Machine-learning estimates, not calculations

compound	space group	system	method	remark	result
rock-salt magnesium oxide	-	magnesium vacancy defect complexed with oxygen-site sulfur (VMg–SO)	estimated HSE06 hybrid DFT	shallow levels aren't counted	transition level above valence band (+1/0) 1.5 eV
corundum (aluminum oxide)	-	native oxygen interstitial complexed with aluminum-site calcium (O$_\text{i}$–Ca$_\text{Al}$)	ML-HSE06 hybrid DFT	shallow levels aren't counted	transition level above valence band (0/-1) 1.89 eV
rhombohedral LAO	R$\bar{3}$c	lanthanum-site zinc complexed with lanthanum-site molybdenum (ZnLa–MoLa)	ML-estimated HSE06 hybrid DFT	shallow levels aren't counted	transition level above valence band (-2/-3) 5.01 eV
B4 zinc oxide	-	interstitial nickel atom complexed with zinc-site strontium (Ni$_\text{i}$–Sr$_\text{Zn}$)	ML-estimated HSE06 hybrid DFT	shallow levels aren't counted	transition level above valence band (+1/0) 2.27 eV
2H-aluminum nitride	-	aluminum-site tin complexed with nitrogen-site carbon (SnAl–CN)	estimated HSE06 hybrid DFT	shallow levels aren't counted	transition level above valence band (0/-2) 5.26 eV
monoclinic zirconium dioxide	P2$_1$/c	native oxygen interstitial complexed with zirconium-site carbon (O$_\text{i}$–C$_\text{Zr}$)	ML-estimated HSE06 hybrid DFT	shallow levels aren't counted	transition level above valence band (+1/0) 1.41 eV
monoclinic hafnia	-	hafnium-site scandium complexed with hafnium-site iron (ScHf–FeHf)	ML-HSE06 hybrid DFT	shallow levels aren't counted	transition level above valence band (-1/-2) 1.41 eV
hexagonal lanthana	P$\bar{3}$m1	lanthanum-site scandium complexed with lanthanum-site copper (ScLa–CuLa)	estimated HSE06 hybrid DFT	shallow levels aren't counted	transition level above valence band (-1/-2) 1.92 eV